Estimated by a model fitted to DFT

rhombohedral perovskite LaAlO₃, Ga–B complex (Ga_Al–B_Al) by surrogate HSE (remark: shallow levels aren't counted) -> (+1/0) CTL above the VBM 0.54 eV
As1 Ga1, Fe–S complex (Feᵢ–S_As) by ML-HSE (remark: shallow levels aren't counted) -> (+2/+1) CTL above the VBM 0.32 eV
wurtzite AlN in P63mc, vacancy of Al next to interstitial Co by surrogate HSE (remark: shallow levels aren't counted) -> (-1/-2) CTL above the VBM 3.05 eV
Ga1 N1, Te–C complex (Te_N–C_Ga) by surrogate HSE (remark: shallow levels aren't counted) -> (+2/+1) CTL above the VBM 2.7 eV
beta-Ga2O3 in C2/m, P on O's site next to interstitial H by surrogate HSE (remark: shallow levels aren't counted) -> (+2/0) CTL above the VBM 2.06 eV
polar orthorhombic HfO₂ in Pca2₁, Re–Lu complex (Re_Hf–Lu_Hf) by ML-estimated HSE (remark: shallow levels aren't counted) -> (-5/-6) CTL above the VBM 5.75 eV
cuprite Cu₂O, Hf–Cl complex (Hf_Cu–Cl_O) by ML-HSE (remark: shallow levels aren't counted) -> (+2/0) CTL above the VBM 0.56 eV
2H-WSe₂, N–As complex (N_Se–As_W) by ML-HSE (remark: shallow levels aren't counted) -> (-1/-2) CTL above the VBM 0.87 eV
theta-Al2O3 in C2/m, Nb on Al's site next to interstitial Li by surrogate HSE (remark: shallow levels aren't counted) -> (0/-1) CTL above the VBM 6.28 eV
bixbyite In2O3 in Ia-3, Se on O's site next to interstitial H by estimated HSE (remark: shallow levels aren't counted) -> (+7/+5) CTL above the VBM 0.22 eV
wurtzite ZnO in P63mc, Ga on Zn's site next to interstitial Zn by ML-predicted HSE (remark: shallow levels aren't counted) -> (+3/+1) CTL above the VBM 2.27 eV
C-type Y₂O₃, O–Cu complex (Oᵢ–Cuᵢ) by ML-HSE (remark: shallow levels aren't counted) -> (0/-1) CTL above the VBM 2.85 eV
CuAu-I ordered InGaAs₂, vacancy–Na complex (V_In–Na_Ga), an ordered alloy by estimated HSE (remark: shallow levels aren't counted) -> (0/-1) CTL above the VBM 0.23 eV
B1 N1 in F-43m, Cr–Cl complex (Crᵢ–Cl_N) by ML-HSE (remark: shallow levels aren't counted) -> (+4/+3) CTL above the VBM 1.2 eV
hafnon (HfSiO₄), Ta–Nb complex (Ta_Hf–Nb_Hf) by ML-HSE (remark: shallow levels aren't counted) -> (0/-1) CTL above the VBM 5.12 eV
4H-SiC, Li–Ga complex (Li_Si–Ga_Si) by estimated HSE (remark: shallow levels aren't counted) -> (-1/-2) CTL above the VBM 1.14 eV
beta-Si₃N₄ in P6₃/m, Fe–Zr complex (Feᵢ–Zr_Si) by estimated HSE (remark: shallow levels aren't counted) -> (+1/0) CTL above the VBM 2.91 eV
diamond cubic Si in Fd-3m, vacancy of Si next to interstitial Fe by ML-estimated HSE (remark: shallow levels aren't counted) -> (0/-1) CTL above the VBM 0.81 eV
Ca1 F2 in Fm-3m, N–Cd complex (N_F–Cd_Ca) by ML-HSE (remark: shallow levels aren't counted) -> (+1/0) CTL above the VBM 3.19 eV
Ga1 P1, vacancy–B complex (V_Ga–B_Ga) by surrogate HSE (remark: shallow levels aren't counted) -> (0/-1) CTL above the VBM 0.51 eV
rutile SnO₂, Cl–Hf complex (Clᵢ–Hf_Sn) by surrogate HSE (remark: shallow levels aren't counted) -> (+2/+1) CTL above the VBM 0.37 eV
zincblende SiGe, C–C complex (Cᵢ–C_Si), an ordered alloy by ML-estimated HSE (remark: shallow levels aren't counted) -> (0/-1) CTL above the VBM 0.91 eV
Mg1 O1, Sr–Sc complex (Sr_Mg–Sc_Mg) by ML-estimated HSE (remark: shallow levels aren't counted) -> (+1/0) CTL above the VBM 6.18 eV
diamond (C), Li–S complex (Liᵢ–S_C) by surrogate HSE (remark: shallow levels aren't counted) -> (+2/+1) CTL above the VBM 1.62 eV
α-quartz SiO₂ in P3₂21, O–K complex (Oᵢ–Kᵢ) by ML-estimated HSE (remark: shallow levels aren't counted) -> (+2/+1) CTL above the VBM 0 eV
monoclinic ZrO2 in P21/c, Al on Zr's site next to a vacancy of Zr by ML-estimated HSE (remark: shallow levels aren't counted) -> (0/-1) CTL above the VBM 1.21 eV
HfZrO4 in Pc, F on O's site next to Zn on Hf's site, an ordered alloy by ML-predicted HSE (remark: shallow levels aren't counted) -> (0/-1) CTL above the VBM 0.96 eV
Si2N2O in Cmc21, Be on Si's site next to Zn on Si's site by estimated HSE (remark: shallow levels aren't counted) -> (-2/-3) CTL above the VBM 2.68 eV
sphalerite (ZnS), H–F complex (Hᵢ–F_S) by ML-predicted HSE (remark: shallow levels aren't counted) -> (+2/0) CTL above the VBM 1.39 eV
Ge, Te–vacancy pair (V_Ge–Te_Ge) by ML-predicted HSE (remark: shallow levels aren't counted) -> (+1/0) CTL above the VBM 0.02 eV
2H-WS₂, Mn–C complex (Mn_W–C_S) by surrogate HSE (remark: shallow levels aren't counted) -> (0/-1) CTL above the VBM 0.71 eV
hexagonal La₂O₃, Mn–C complex (Mn_La–C_La) by ML-estimated HSE (remark: shallow levels aren't counted) -> (-3/-5) CTL above the VBM 4.34 eV